Surrogate-model predictions

monoclinic HfO2 (P21/c), I at the O position next to W at the Hf position / ML-predicted HSE / association energy for I_O^{+} + W_Hf^{0} ⇌ (I_O-W_Hf)^{+} (> 0 is attractive) 0.68 eV
wurtzite GaN, Cl at the N position next to interstitial Li / surrogate HSE / association energy for p-type limit, EF = Ev (> 0 is attractive) -0.85 eV
4H-SiC (P63mc), Ga on Si's site next to vanadium (V, which isn't a vacancy) on Si's site / ML-predicted HSE / association energy for Ga_Si^{-} + vanadium_Si^{-} ⇌ (Ga_Si-vanadium_Si)^{2-} (> 0 is attractive) -0.48 eV